Surrogate-model predictions

AgCuS(010) [Cmcm]/PrOBr(001) [P4/nmm] was studied in ML-estimated r²SCAN+rVV10, where its ideal work of separation (W_sep) equals 0.4 J m-2.
LaAlO3(10−14) (rhombohedral perovskite structure) with a Fe(110) overlayer was studied in ML-estimated r²SCAN+rVV10 (remark: this method failed a lab check: a work of adhesion's change between two substrates), where its separation work equals 1.5 J m-2.
F-43m CdS(100) on P4/nmm SrHCl(001) was studied in ML-estimated r²SCAN+rVV10, where its ideal work of separation (W_sep) equals 0.6 J m-2.
Within ML-estimated r²SCAN+rVV10, CoSn(0001) [P6/mmm]/InSb(111)A [F-43m] (remark: this method failed a lab check: work of separation) is found to have an ideal work of separation (W_sep) of 2.4 J m-2.